Neural-network predictions (not first-principles results).

crystal & method & remark & electron barrier from the first layer into the second [eV] \\
\hline
In0.25Ga0.75As0.8125Sb0.1875/Cd0.125Mg0.875S on ZnSe0.9375Te0.0625(001) & ML-HSE06 with spin–orbit coupling & this method failed a lab check & 0.60 \\